# Machine-learning estimates for possibly hypothetical materials

When a neutral O vacancy in MgCo3Al8O16 in P-4m2 (O-rich) is calculated with ML-r2SCAN+U, the energy of formation is 6.7 eV.
We ran ML-r²SCAN on a neutral Y-site vacancy in CuGa3YSr in P-1 (Y-rich limit) and found that its energy of formation is 3.3 eV.
When a neutral S-site vacancy in Zr2Na4Te3SeS2 in P2_1 (S-rich limit) is calculated with ML-r²SCAN, the energy of formation is 4.3 eV.
When a neutral Te-site vacancy in CdAg2SiTe4 in I-4 (Te-rich limit) is calculated with ML-r²SCAN, the energy of formation is 2.0 eV.
When a neutral Ag-site vacancy in Ag7Sr8 in P4_332 (Ag-rich limit) is calculated with ML-r²SCAN, the energy of formation is 0.5 eV.
We ran ML-r²SCAN on a neutral Zr-site vacancy in Ni14Zn4Zr9Hf in C2/m (Zr-rich limit) and found that its energy of formation is 2.5 eV.
When a neutral O-site vacancy in Zr2UBa3O9 in P-3m1 (O-rich limit) is calculated with ML-r2SCAN+U, the energy of formation is 6.8 eV.
When a neutral Sc-site vacancy in Sc2CrCo2Ge8Pd in Pmmm (Sc-rich limit) is calculated with ML-LDA, the energy of formation is 3.1 eV.
When a neutral O-site vacancy in Bi8O3S9 in P-1 (O-rich limit) is calculated with ML-r2SCAN+rVV10, the energy of formation is 3.3 eV.
When a neutral Be-site vacancy in BeAcSi in P6_3/mmc (Be-rich limit) is calculated with ML-r²SCAN, the energy of formation is 0.9 eV.
When a neutral O vacancy in Sr5Ta4O15 in P-1 (O-rich) is calculated with ML-r²SCAN, the energy of formation is 6.5 eV.
When a neutral Cs-site vacancy in CsBC8 in P6_3/mmc (Cs-rich limit) is calculated with ML-r²SCAN, the energy of formation is 1.9 eV.